Properties predicted by machine learning for known or invented materials (not simulated directly):

We ran ML-r2SCAN meta-GGA on cubic FeWNbTa (F4̄3m) and found that its ε2^inter(1.5 eV) is 39. When MnCo2Ir (P4/mmm) is calculated with ML-r2SCAN meta-GGA, the ε2^inter(1.5 eV) is 32. When orthorhombic HfY₃As₄ (Cmmm) is calculated with ML-r2SCAN+rVV10, the ε2^inter(1.5 eV) is 5.8. We ran ML-r2SCAN meta-GGA on orthorhombic RhRuCoTi (Pmmm) and found that its ε2^inter(1.5 eV) is 35. When orthorhombic In₆Cu₆Sc (Immm) is calculated with ML-r2SCAN meta-GGA, the ε2^inter(1.5 eV) is 29. We ran ML-r2SCAN meta-GGA on hexagonal TlAgMg₆ (P6̄m2) and found that its ε2^inter(1.5 eV) is 44. When orthorhombic Ni₅ScSi₂ (Immm) is calculated with ML-r2SCAN meta-GGA, the ε2^inter(1.5 eV) is 29. When orthorhombic VAsRuPt (Pmmm) is calculated with ML-r2SCAN meta-GGA, the ε2^inter(1.5 eV) is 32. When tetragonal InPd₃ (I4/mmm) is calculated with ML-r2SCAN meta-GGA, the ε2^inter(1.5 eV) is 33. We ran ML-r2SCAN meta-GGA on tetragonal Rh₄YB₄ (P4₂/n) and found that its ε2^inter(1.5 eV) is 23. When orthorhombic CuRhTa (Imm2) is calculated with ML-r2SCAN meta-GGA, the ε2^inter(1.5 eV) is 20. When orthorhombic AlAu₈Si₂ (Immm) is calculated with ML-r2SCAN meta-GGA, the ε2^inter(1.5 eV) is 30.